amorphous Si52Bi35Hf13 oxide | ML-r²SCAN with HSE06's shift (remark: a learned potential made the glass; this method failed a lab check) | n(633 nm): 1.89
amorphous B47Si28Ag25 oxide | ML-r²SCAN with HSE06's shift (remark: a learned potential made the glass; this method failed a lab check) | n(633 nm): 1.63
amorphous Zn–Zr–Ge–Ga–O (22.3 at.% Zn, 9.9 at.% Zr, 6.2 at.% Ge, 2.9 at.% Ga and 58.8 at.% O) | ML-r²SCAN with HSE06's shift (remark: a learned potential made the glass; this method failed a lab check) | n(633 nm): 1.99
amorphous Ta–Y–O (20.1 at.% Ta, 11.8 at.% Y and 68.1 at.% O) | ML-r²SCAN with HSE06's shift (remark: a learned potential made the glass; this method failed a lab check) | n(633 nm): 2.07
amorphous Hf–Lu–O–N (25.4 at.% Hf, 14.9 at.% Lu, 32.8 at.% O and 26.9 at.% N) | ML-r²SCAN with HSE06's shift (remark: a learned potential made the glass; this method failed a lab check) | n(633 nm): 2.38
amorphous S69Co25P6 oxide | ML-r²SCAN with HSE06's shift (remark: a learned potential made the glass; this method failed a lab check) | n(633 nm): 1.69
amorphous Zr–Si–Y–O–N (23 at.% Zr, 8.7 at.% Si, 7.9 at.% Y, 30.2 at.% O and 30.2 at.% N) | ML-r²SCAN with HSE06's shift (remark: a learned potential made the glass; this method failed a lab check) | n(633 nm): 2.38
amorphous Zr78Al22 oxide | ML-r²SCAN with HSE06's shift (remark: a learned potential made the glass; this method failed a lab check) | n(633 nm): 2.11
amorphous B50Al47Mo3 oxide | ML-r²SCAN with HSE06's shift (remark: a learned potential made the glass; this method failed a lab check) | n(633 nm): 1.60
amorphous Sn54Al18In16Zn12 oxide | ML-r²SCAN with HSE06's shift (remark: a learned potential made the glass; this method failed a lab check) | n(633 nm): 2.01
amorphous Y₃₀.₁Nb₇.₁O₆₂.₈ | ML-r²SCAN with HSE06's shift (remark: a learned potential made the glass; this method failed a lab check) | n(633 nm): 2.05
amorphous Ca–Zr–Y–O (18.1 at.% Ca, 16.9 at.% Zr, 5.2 at.% Y and 59.8 at.% O) | ML-r²SCAN with HSE06's shift (remark: a learned potential made the glass; this method failed a lab check) | n(633 nm): 1.98
amorphous Hf–La–Si–O–N (14.9 at.% Hf, 13.4 at.% La, 11 at.% Si, 38.2 at.% O and 22.5 at.% N) | ML-r²SCAN with HSE06's shift (remark: a learned potential made the glass; this method failed a lab check) | n(633 nm): 2.16
amorphous Al35Si28La25Ti12 oxide | ML-r²SCAN with HSE06's shift (remark: a learned potential made the glass; this method failed a lab check) | n(633 nm): 1.80
amorphous Si58Y26Hf16 oxide | ML-r²SCAN with HSE06's shift (remark: a learned potential made the glass; this method failed a lab check) | n(633 nm): 1.71
amorphous Zr₃₁.₉Al₁.₇O₆₆.₄ | ML-r²SCAN with HSE06's shift (remark: a learned potential made the glass; this method failed a lab check) | n(633 nm): 2.19